Estimates, from a fitted model

# ML-estimated elastic stiffness constant C11 [GPa]; ML-estimated incompressibility [GPa]; ML-estimated atomic volume [Å³ per atom]; ML-estimated Debye θ [K]; ML-estimated melting point T_m [K]
MgTmF5: 160 83 12.8 410 1314
TiB12: 446 229 7.5 1100 2200
Li0.95As0.05: 17.2 13.8 20 320 500
Ni0.15Co0.85: 287 187 11.1 450 1663
CaMgPd: 84 55 22 260 1054
Gd5Ti4B3O20: 278 163 11.5 500 1835
SrRuF6: 72 49.6 13.1 310 927
Ni4C: 294 211 9.9 390 1427
Mo2N6O2PtSr6: 134 81 17.5 310 1684
CaTmBr3O7: 75 41.1 15.7 250 853
Ba3Gd3TaN6O25: 77 53 13.5 290 1144
Sr0.94Ba0.06VO2.93: 294 181 11.5 580 2252
Fe7Al0.8Si1.2 [P-3m1]: 236 151 11.7 450 1553
Zn0.7252Mn0.0148Fe0.18Mg0.08Al1.99O4: 290 211 9.6 750 2014
Cs2KSbCl6 [Fm-3m]: 31.1 15.7 34 160 841
Rb3NaCr2O8: 56 30.7 17.3 270 1061
YPd: 126 92 22 240 1695
Ga0.95Al0.05: 89 61 19.0 290 399
molybdenum monocarbide: 618 351 10.3 760 2913